This document contains no calculations or measurements, only machine-learned estimates of what each named method would give. Some random noise has been added.

In the ML-predicted HSE06 description of one H atom in place of a host Si atom next to the Hf interstitial in Si (Fd-3m), the binding energy (cost of moving the two defects far apart, all species neutral) is about 2.80 eV.
Within ML-predicted HSE06, the capture energy (drop in energy on adding one neutral interstitial to the neutral cluster) for one Pd atom in an interstitial position added to a cluster of one Ga substituted next to a vacancy in Ge comes to 3.0 eV.
For an interstitial Pd atom attached to the As3V complex in Si (Fd-3m) (remark: all defects neutral), we find the ML-predicted HSE06 interstitial-to-cluster binding energy to be about 2.88 eV.
For germanium containing an interstitial Li atom attached to the dopant-decorated vacancy Bi4V (remark: all defects neutral), we find the ML-predicted HSE06 interstitial-to-cluster binding energy to be 0.9 eV.
For the pair binding energy of a vacant lattice site and one Pd atom in place of a host Ge atom side by side in Ge (Fd-3m) (remark: all defects neutral), ML-predicted HSE06 yields 1.8 eV.
The ML-predicted HSE06 functional places the binding energy (drop in energy from two distant neutral defects to one neutral pair) for a pair of adjacent defects in Ge comprising interstitial O and Al at an interstitial site at about 1.59 eV.
Note that the ML-predicted HSE06 interstitial detachment energy (cost of moving the added interstitial far from the cluster, all species neutral) for one Fe atom in an interstitial position trapped by a vacancy with three Bi on neighbouring lattice sites in germanium is 1.0 eV.
Evaluating the pairwise binding energy for the first-neighbour pair formed by the Mg_Ge substitutional defect and a substitutional Zn atom in Ge (Fd-3m) (remark: all defects neutral) with ML-predicted HSE06 gives 1.0 eV.
What does ML-predicted HSE06 give for the interstitial binding energy (relative to the existing neutral cluster and a distant neutral interstitial, positive if bound) of the O_i defect held at a monovacancy with three B substituted in its first shell in germanium? about 3.3 eV.
For the interstitial trapping energy (energy before capture minus energy after, neutral charge states throughout) of the vacancy-centred Sb4V cluster in germanium with interstitial Al attached, ML-predicted HSE06 yields 3.04 eV.
ML-predicted HSE06 predicts the pair binding energy (neutral charge states, negative if unbound) for the nearest-neighbour pair of substitutional Al on the Ge site and substitutional Ni on the Ge site in SiGe to be 0.3 eV.
In the ML-predicted HSE06 description of W at an interstitial site as a nearest neighbour of Pt at a site normally held by Si in SiGe (F-43m) (remark: all defects neutral), the pair binding energy is 1.7 eV.
Question: For the defect in Si (Fd-3m) made by adding an extra Mn atom between lattice sites to the Ge4V cluster, what is the interstitial trapping energy (energy before capture minus energy after, neutral charge states throughout) in ML-predicted HSE06? Answer: about 2.7 eV.
With ML-predicted HSE06, the binding energy (energy released when two neutral defects form a neutral pair) for the Ba-on-Ge substitution immediately neighbouring the Mn-on-Si substitution in SiGe is 1.83 eV.
Note that the ML-predicted HSE06 trap binding energy (last interstitial only, all species neutral, positive if trapped) for the Na interstitial bound to a monovacancy with four Ge substituted in its first shell in Si (Fd-3m) is 2.3 eV.
Applied to the nearest-neighbour configuration of one S atom in place of a host Si atom and Mg occupying one Ge site in SiGe (F-43m), ML-predicted HSE06 gives the binding energy (energy released when two neutral defects form a neutral pair) as 3.6 eV.
The ML-predicted HSE06 interstitial-to-cluster binding energy for the vacancy-dopant cluster P4V in germanium with an extra Pd atom between lattice sites attached (remark: all defects neutral) is 3.02 eV.
